Source of all values: a machine-learned model estimating the named method's output, not calculations or measurements. Some random noise has been added.

For the segregation energy (final minus initial energy as the dopant leaves the semiconductor interior for the best interface site) of Al on a host lattice site at the plane of contact between Ir2Si and Ge(110) (remark: an idealized interface), surrogate r2SCAN yields about -0.84 eV.
As for an interstitial Au atom at the YSi/Ge(110) interface (remark: an idealized interface), the bulk-to-interface transfer energy (dopant energy at the best interface site minus that in the semiconductor) with surrogate r2SCAN comes out at -2.47 eV.
Turning to one Co atom in an interstitial position at the plane of contact between TiCu (relaxed from COD 1524654) and Si(001) (remark: an idealized interface), the surrogate r2SCAN interfacial dopant segregation energy amounts to -2.84 eV.
Note that the surrogate r2SCAN interface segregation energy (referenced to the dopant inside the semiconductor, negative if the best interface site attracts it) for S on a host lattice site at the Ge(111) face beneath a layer of Sn (white tin) (remark: an idealized interface) is -2.1 eV.
With surrogate HSE06, the interstitial trapping energy (energy before capture minus energy after, neutral charge states throughout) for an extra Li atom between lattice sites trapped by a vacancy decorated with three Ga on adjacent substitutional sites in germanium is 1.18 eV.
Based on surrogate HSE06, the binding energy (separated minus paired, all defects neutral) for Au at an interstitial site as a nearest neighbour of Cu at an interstitial site in hexagonal La2O3 is estimated at 4.1 eV.
In surrogate HSE06, the interstitial-to-cluster binding energy associated with a single Pt interstitial attached to the vacancy-dopant cluster N2V in germanium (remark: all defects neutral) is 3.05 eV.
The table lists the surrogate r2SCAN impurity-modified work of separation for CuPd(110) on tugarinovite-type WO2(100) with a sheet density of 1.4e15 S atoms per cm² between them (remark: not checked against measurements) as 1.6 J/m2.
Estimated neutral binding energy (referenced to the two isolated neutral defects, positive if pairing is favoured) for the nearest-neighbour configuration of the Zn-on-Si substitution and H at a site normally held by Si in SiGe, ordered as zinc blende (the real alloy is random) (surrogate HSE06): 1.0 eV.
System: an overlayer of Ag(111) on Ta-ended TaN(10-12) (tungsten carbide structure) with Mg at a dose of 6.4e14 cm^-2 at the buried interface (remark: this method has passed no lab check, and failed one on pairs that react); functional: surrogate r2SCAN+rVV10; work of adhesion (energy per area to part the interface into relaxed surfaces, leaving the impurity where the energy is lower): 2.01 J/m2.
Our surrogate r2SCAN estimate of the solute segregation energy (energy with the dopant at its preferred interface site less that with it in the semiconductor) for In on the Si sublattice at the interface that Si(001) forms with Ti2Cu3 (remark: an idealized interface) is -1.6 eV.
Note on the Au(111)/TaSi2(10-11) (C40 structure) stack with Mn at 9.0 atoms per nm² between the layers (remark: not checked against measurements): relaxed work of separation (impurity left on the energetically preferred surface) with surrogate r2SCAN is 2.04 J/m².
According to surrogate r2SCAN, the interface segregation energy (referenced to the dopant inside the semiconductor, negative if the best interface site attracts it) for interstitial Hf where Tl (hcp) meets Ge(111) (remark: an idealized interface) equals -1.9 eV.
